CaBi6S4 (P-3m1) / ML-r2SCAN+D4 / E: 38.8 GPa
triclinic V<sub>6</sub>Si<sub>2</sub>O<sub>13</sub> (P-1, triclinic), T/K = 300 / ML-r2SCAN+U / specific-heat-weighted anharmonic phonon linewidth in percent of frequency: 1.17
tetragonal Bi<sub>4</sub>CO (I4<sub>1</sub>md, tetragonal) / ML-DFT-r2SCAN / C66: 18.7 GPa
tetragonal LaScCo<sub>2</sub>C<sub>2</sub> (P-4m2, tetragonal) / ML-DFT-r2SCAN / ratio of absorption cross-section to particle volume for a small sphere suspended in water at wavelengths of 400 to 700 nm: 17.7 μm²/μm³
orthorhombic Fe<sub>2</sub>GeTe<sub>3</sub> (Imm2, orthorhombic) / ML-r2SCAN+rVV10 / ε<sub>2</sub>^inter(5 eV): 8.5
rhombohedral KLa<sub>6</sub>TcO<sub>13</sub> (R-3, rhombohedral) / ML-DFT-r2SCAN / E: 114 GPa
ScZrGe4 (Amm2) / ML-DFT-r2SCAN / C11: 208 GPa
orthorhombic La<sub>3</sub>Nd<sub>5</sub>O<sub>12</sub> (I2<sub>1</sub>2<sub>1</sub>2<sub>1</sub>, orthorhombic) / ML-r2SCAN and HSE06 / ν of the strongest IR band: 257 cm⁻¹
monoclinic C<sub>16</sub>H<sub>12</sub>N<sub>4</sub>O<sub>4</sub>Mn (C2/c, monoclinic) / ML-r2SCAN+rVV10 / energy of the next conduction band above the lowest one: 0.01 eV
orthorhombic Nd<sub>3</sub>WO<sub>7</sub> (P2<sub>1</sub>2<sub>1</sub>2<sub>1</sub>, orthorhombic) / ML-r2SCAN+U shifted to the HSE06 gap / absorption threshold for vertical transitions at α = 10 μm⁻¹: 3.51 eV
AlInP<sub>2</sub>(100) [P-4m2] [zincblende (110)] covered by boron(11-20) [R-3m] / ML-r2SCAN+rVV10 / interfacial dipole energy: -0.45 eV
BiMgO(SbO4) (P-1) / ML-r2SCAN+U / electron density-of-states effective mass: 1.15 m₀
monoclinic La<sub>6</sub>MnZn<sub>4</sub>Mo<sub>2</sub>S<sub>17</sub> (Cm, monoclinic) / ML-r2SCAN+rVV10 and r2SCAN / m<sub>pol</sub> (holes): 2.53 m₀
tetragonal BaRh<sub>4</sub>As<sub>3</sub> (P4/mmm, tetragonal) / ML-DFT-r2SCAN / wavelength of the reflectance dip: 497 nm
rhombohedral SnAl<sub>2</sub>Sb<sub>2</sub>O<sub>7</sub> (R32, rhombohedral) / ML-DFT-r2SCAN / energy separation between the two highest valence bands: 1.091 eV
RbKZnSn (Cc) / ML-r2SCAN shifted to the HSE06 gap / birefringence at a wavelength of 589 nm: 1.84
Sr2Pd2Cu (C2/c) / ML-DFT-r2SCAN / ε<sub>2</sub>^inter(1.25 eV): 19.7
amorphous cobalt-zirconium-chromium (76 at.% Co, 14 at.% Zr and 10 at.% Cr) / ML-DFT-r2SCAN (remark: a learned potential made the glass) / mean bond length ⟨d⟩: 2.629 Å
rhombohedral Li<sub>6</sub>RhS<sub>6</sub> (R-3, rhombohedral) / ML-DFT-r2SCAN / predicted smallest valence-to-conduction band separation at the same k-point: 0.56 eV
andalusite (Al<sub>2</sub>SiO<sub>5</sub>) / ML-r2SCAN + SOC / α (VB spin splitting): 0.0000 eV Å
orthorhombic La<sub>2</sub>Rh<sub>2</sub>Cu (Immm, orthorhombic) / ML-DFT-r2SCAN / C12: 85 GPa
Ba6Zn12TeP8SeO40 (P-1) / ML-DFT-r2SCAN / ΔH<sub>f</sub> (incl. SOC): -2.32 eV atom⁻¹
tetragonal Hf<sub>4</sub>NiGa (I422, tetragonal) / ML-DFT-r2SCAN / C12: 113 GPa
tetragonal Ni<sub>2</sub>AgIn (I-4m2, tetragonal) / ML-DFT-r2SCAN / ε<sub>2</sub>^inter(0.5 eV): 26.5